To the reader: each result here is what a machine-learned model estimates the named functional would give, not a calculation or measurement. Some random noise has been added.

The ML-HSE06 trap binding energy (last interstitial only, all species neutral, positive if trapped) for a cluster of four Sb substituted next to a vacancy in Ge after capturing interstitial Li is 1.1 eV.
If you need the binding energy (drop in energy from two distant neutral defects to one neutral pair) for a single W interstitial in the first coordination shell of a single Co atom replacing Si in SiGe, ordered as zinc blende (the real alloy is random), ML-HSE06 gives 2.3 eV.
ML-r2SCAN | the Mo_i defect where AuCu3 meets Si(001) (remark: an idealized interface) | interfacial dopant segregation energy | about -0.9 eV
With exchange and correlation described by ML-HSE06, the neutral binding energy (referenced to the two isolated neutral defects, positive if pairing is favoured) for the first-neighbour pair formed by Re at a site normally held by Ge and one Mo atom in an interstitial position in Ge is 2.1 eV.
Property: defect-pair binding energy (all species neutral, positive for attraction); system: the Ca_In substitutional defect and Au at a site normally held by Ga on neighbouring sites in In0.5Ga0.5As, with In and Ga in alternate (001) planes (the real alloy is mostly random); ML-HSE06 value: about -0.3 eV.
The table lists the ML-HSE06 binding energy (cost of moving the two defects far apart, all species neutral) for the Ru_Si substitutional defect as a nearest neighbour of one Re atom in place of a host Ge atom in SiGe, ordered as zinc blende (the real alloy is random) as about 1.12 eV.
The entry for the C_i defect and substitutional S on the Si site in adjacent positions in the silicon lattice records the ML-HSE06 pairing energy (isolated neutral defects minus neutral pair, positive if bound) as about 1.9 eV.
What does ML-r2SCAN give for the interfacial dopant segregation energy of an interface between amorphous Al0.6Nd0.4O1.5 and Si(001) containing In on a host lattice site (remark: an idealized interface; a learned potential made the glass)? -0.25 eV.
The ML-HSE06 result for the association energy (energy released on pairing, with all species neutral) of the nearest-neighbour pair of B at an interstitial site and C occupying one O site in LaAlO3 is about 6.1 eV.
[ML-HSE06] The neutral-pair binding energy for the Zr interstitial immediately neighbouring the Zn interstitial in InGaZnO4 is -0.61 eV.
For Na(110) on TaN-ended ε-TaN-type TaN(0001) with F at 6.4 atoms per nm² between them (remark: this method has passed no lab check, and failed one on pairs that react), the ML-r2SCAN+rVV10 interfacial work of separation (both surfaces relaxed, impurity retained by the one that binds it more strongly) is 1.55 J/m2.
With exchange and correlation described by ML-HSE06, the sequential binding energy (energy with which the preformed neutral cluster holds one further neutral interstitial) for the complex formed when the Au_i defect joins the vacancy-centred C4V cluster in Ge (Fd-3m) is about 3.84 eV.
Next is the Ti_i defect trapped by a vacant site bordered by two Bi in substitutional positions in germanium (remark: all defects neutral), where ML-HSE06 puts the incremental interstitial binding energy at about 2.5 eV.
